Estimates for ideal, clean interfaces

Within estimated r²SCAN+rVV10, Pnma LaBO3(011) covered by P4/mmm TiAl(101) (remark: this method failed a lab check: work of separation) is found to have a work of separation of 1.03 J/m2.
R-3c IrF3(0001) covered by R3m MoS2(0001) was studied in estimated r²SCAN+rVV10, where its work of separation equals 0.7 J/m2.
Im-3m Na(110) on P63/mmc Hf2S(10-12) was studied in estimated r²SCAN+rVV10, where its work of separation equals 1.17 J/m2.
Within estimated r²SCAN+rVV10, P-3m1 Zr5Te6(11-20) covered by Pm-3n W(110) is found to have a work of separation of 3.03 J/m2.